Machine-learning estimates, not calculations

ML-HSE06 run on monoclinic HfO2 [P21/c], single Zr atom replacing Hf as a nearest neighbour of one Li atom in place of a host Hf atom (remark: shallow levels aren't counted) finished: -1/-3 level below the conduction band minimum = 3.96 eV
estimated HSE06 run on diamond cubic Si [Fd-3m], P_Si-K_i pair (remark: shallow levels aren't counted) finished: +2/0 level below the conduction band minimum = 0.26 eV
ML-HSE06 run on quartz (SiO2) [P3221], Li on Si's site next to P on Si's site (remark: shallow levels aren't counted) finished: distance of the -1/-2 level below the conduction band = 4.27 eV